A fitted model's guesses for real and hypothetical materials:

* monoclinic Al2CaH8 (C2/m, No. 12): ML-r2SCAN shifted to the HSE06 gap V-number 26.7
* monoclinic V3U2Ca2PO16 (P2/m, No. 10): ML-r2SCAN+U+rVV10 shifted to the HSE06 gap V-number 19.9